Q: What does ML-r2SCAN give for GaGe3Pd26 [P-1]?
A: The resistivity at 300 K is 24.1 μΩ cm.

Task: estimate the ML-r²SCAN+rVV10 with HSE06 band edges result for monolayer ZrNCl on Ir(111) (remark: this method failed a lab check).
Answer: electron barrier 0.53 eV

Q: What does ML-r²SCAN+rVV10 give for CdGaAsSe [P1]?
A: The static permittivity is 12.2.

Task: estimate the ML-r2SCAN result for the In–Rh antisite pair in RhIn2 [Fddd] (charge: 0).
Answer: energy to exchange two nearby atoms 1.83 eV

Task: estimate the ML-r²SCAN+rVV10 with HSE06 band edges result for the W(110) (Im-3m)/Sr2ZnN2(001) (I4/mmm) interface (remark: this method failed a lab check).
Answer: electron barrier 1.21 eV

Q: What does ML-r²SCAN with HSE06 band edges give for the PdSn/AlGaN2(0001) interface (remark: this method failed a lab check)?
A: The electron barrier is 1.73 eV.

Q: What does ML-r²SCAN+rVV10 give for P63/mmc BN(0001) on P21/c Mg3P2O8(011) (remark: this method failed a lab check)?
A: The work of separation is 0.27 J/m².

Q: What does ML-HSE06 give for AgCuZrS3 [Cmcm]?
A: The electronic permittivity is 9.1.